These calculated values have been blurred a little, so none is exact

Formula, Space group, Case, Method, Remark, Result
monoclinic HfO2, "P21/c, monoclinic", Nb at the Hf position complexed with interstitial F, approximate hybrid DFT (HSE06), Nb_Hf–F_i can rearrange into a lower defect, acceptor ionization energy (0/1−) 3.95 eV
wurtzite GaN, P63mc, B on Ga's site next to Mg on Ga's site, approximate hybrid DFT (HSE06), -, acceptor ionization energy (0/1−) 0.94 eV
GaP, -, Cd at the Ga position complexed with Cd at the Ga position, approximate hybrid DFT (HSE06), -, E(1−/2−) - E_VBM 0.66 eV
β-Ga2O3, C2/m, Li on Ga's site next to Zn on Ga's site, approximate hybrid DFT (HSE06), the host may rearrange around Li_Ga–Zn_Ga(+1), E(1+/0) - E_VBM 1.06 eV
hexagonal GeO2, -, P at the Ge position complexed with P at the Ge position, approximate hybrid DFT (HSE06), the host may rearrange around P_Ge–P_Ge(0), E(2+/0) - E_VBM 4.32 eV
rhombohedral perovskite LaAlO3, -, Ca at the La position complexed with an Al vacancy defect, approximate hybrid DFT (HSE06), the host may rearrange around Ca_La–v_Al(+1); a lower state of Ca_La–v_Al(+1) may be missing; the host may rearrange around Ca_La–v_Al(0), E(1+/0) - E_VBM 0.65 eV
MgO, Fm-3m, Li on Mg's site next to a vacancy of O, approximate hybrid DFT (HSE06), -, E(1+/0) - E_VBM 2.98 eV
4H-SiC, -, Mg at the Si position complexed with Sc at the Si position, approximate hybrid DFT (HSE06), -, E(1+/0) - E_VBM -0.06 eV
zircon-type HfSiO4, -, P at the Si position complexed with Y at the Hf position, approximate hybrid DFT (HSE06), some electrons of P_Si–Y_Hf(-4) may be the host's own; P_Si–Y_Hf(-4) may not be converged, E(2−/4−) - E_VBM 6.54 eV
θ-Al2O3, "C2/m, monoclinic", Hf at the Al position complexed with Si at the Al position, approximate hybrid DFT (HSE06), -, acceptor ionization energy (0/1−) 5.91 eV
2H-MoS2, P63/mmc, N on S's site next to a vacancy of Mo, approximate hybrid DFT (HSE06), N_S–v_Mo(-1) can rearrange into a lower defect; N_S–v_Mo can rearrange into a lower defect, acceptor ionization energy (0/1−) 0.45 eV
HfZrO4, "Pc, monoclinic", "C at the O position complexed with Ta at the Hf position, alloy in an ordered configuration", approximate hybrid DFT (HSE06), -, E(1−/3−) - E_VBM 5.06 eV